These calculated values have been blurred a little, so none is exact

crystalline InGaZnO4, with Ga and Zn ordered in rows, vacancy of O next to a vacancy of Zn by approximate HSE06 (remark: the host may rearrange around v_Zn(0)) => binding energy (positive if they attract) (between neutral defects) 4.6 eV
quartz-type GeO2, H_i interstitial beside Al replacing a Ge atom by approximate HSE06 (remark: the host may rearrange around Al_Ge–H_i(-2); at or just beyond a band edge in HSE06) => position of the 0/-2 level above the VBM 5.57 eV
SiC, As_int(+3), 4H by approximate HSE06 => diffusion barrier (within the (0 0 1) plane) 1.92 eV
α-quartz SiO2 (P3221), Hf on the Si sublattice immediately neighbouring one Mg atom in place of a host Si atom by approximate HSE06 => binding energy when E_F lies at mid-gap -0.3 eV
zinc-blende AlAs, 1NN complex of C occupying one As site with Be on the Al sublattice by approximate HSE06 => transition level for -1/-2 relative to the VBM 0.83 eV
β-Si3N4 (P63/m), C on Si's site next to a vacancy of Si by approximate HSE06 (remark: C_Si–v_Si can rearrange into a lower defect; v_Si can rearrange into a lower defect) => binding energy of the neutral pair 2.57 eV
fluorite CaF2, interstitial Zr atoms in charge state +4 by approximate r2SCAN (remark: 2 of the search's elastic bands or relaxations gave no result, which could hide a lower path; In r2SCAN a form with the displaced host atom further from the guest, or the host further rearranged, lies up to 0.8 eV below the lowest compact form; The r2SCAN search in 324 sites also met a path whose top is at only about 2.4 eV; The lowest form's or the saddle's largest moves, in the smaller cell and then in HSE06, add up to over 0.8 Å, so HSE06's value is less sure) => activation energy for migration (in all three dimensions) 2.54 eV
HfO2 (P21/c), Sr_Hf + V_Hf complex in charge state -6, monoclinic by approximate r2SCAN (remark: The guest and the vacancy have formal charges of one sign, so they may repel, and be kept together only by the definition) => migration enthalpy (within the (1 0 0) plane) 2.99 eV
InP (F-43m), germanium hopping via vacancies, zinc-blende, on In's site, paired with a vacancy of In, charge -2 by approximate r2SCAN => kinetic barrier to long-range diffusion (in all three dimensions) 3.17 eV
BN (F-43m), C atom at an interstitial site in charge state +2, zinc-blende by approximate r2SCAN => migration enthalpy (in all three dimensions) 1.79 eV
hexagonal La2O3, vacancy on the La sublattice and the Hf-on-La substitution on neighbouring sites by approximate HSE06 (remark: Hf_La–v_La(-4) may not be converged) => complex binding energy, Hf_La(-1) + v_La(-3) → Hf_La–v_La(-4) 0.88 eV
β-Ga2O3, O vacancy immediately neighbouring substitutional Si on the Ga site by approximate HSE06 (remark: Si_Ga–v_O(+3) has rearranged away from the named sites) => binding energy associated with Si_Ga(+1) + v_O(+2) → Si_Ga–v_O(+3) -0.95 eV
B1 MgO, vacancy on the Mg site beside N replacing an O atom by approximate HSE06 (remark: N_O–v_Mg can rearrange into a lower defect) => -1/-2 thermodynamic level (from VBM) 2.38 eV
AlN (P63mc), interstitially diffusing Hf in the +4 charge state, wurtzite by approximate r2SCAN (remark: In r2SCAN a form with the displaced host atom further from the guest, or the host further rearranged, lies up to 0.6 eV below the lowest compact form) => activation energy for migration (within the (0 0 1) plane) 1.99 eV
sapphire (Al2O3), F_O-H_i pair by approximate HSE06 => association energy for F_O(+1) + H_i(-1) → F_O–H_i(0) 0.86 eV
zinc-blende GaAs (F-43m), In_Ga-V_Ga pair by approximate HSE06 (remark: In_Ga–v_Ga can rearrange into a lower defect) => ε(0/-1) − E_V 0.65 eV
diamond cubic Si, complex of Bi replacing a Si atom and Sb on the Si site by approximate HSE06 => charge-neutral pair binding energy -0.28 eV
bixbyite In2O3, silicon atom occupying an indium site next to silicon substituting for indium by approximate HSE06 => binding energy in the neutral charge state 0.9 eV
germanium, boron replacing a germanium atom next to bismuth at a germanium site by approximate HSE06 => neutral-state association energy 1.18 eV
wurtzite GaN, Mn on Ga's site next to O on N's site by approximate HSE06 => complex binding energy, Mn_Ga(+1) + O_N(+1) → Mn_Ga–O_N(+2) -0.26 eV
ZrO2, interstitial Mn carrying total charge +2, monoclinic, unpaired electrons: 3 by approximate r2SCAN (remark: If the spin changes on the way, to 5 unpaired electrons, the barrier in r2SCAN could be as low as 2.84 eV; If the spin changes on the way, to 5 unpaired electrons, the barrier in HSE06 could be as low as 2.46 eV) => migration enthalpy (along [1 0 1]) 3.03 eV
ZnTe, Cr_i^0, zinc-blende, unpaired electrons: 4 by approximate r2SCAN (remark: The search reached its limit of time before it had tried every likely hop, so a lower path is likelier than usual; In r2SCAN, at the highest saddle, a mostly filled level lies 0.15 eV above the host's conduction edge, so with that method's gap the defect may not hold this charge there; The lowest form's or the saddle's largest moves, in the smaller cell and then in HSE06, add up to over 0.8 Å, so HSE06's value is less sure) => hopping barrier for long-range diffusion (in all three dimensions) 0.81 eV
cubic Y2O3 (Ia-3), V_O-V_O pair by approximate HSE06 => energy released by the reaction v_O(+1) + v_O(+1) → v_O–v_O(+2) 0.01 eV
anatase TiO2, nearest-neighbor pair of Y substituting for Ti and Y in place of one Ti atom by approximate HSE06 => transition level above valence band (0/-1) 1.01 eV